Machine-learning estimates, not calculations

estimated HSE06 hybrid DFT run on rhombohedral AlLaO₃, complex formed by the nitrogen interstitial and the lithium interstitial (Nᵢ–Liᵢ) finished: binding energy (positive if they attract) (Li_i(+1) + N_i(+2) → Li_i–N_i(+3)) = -0.01 eV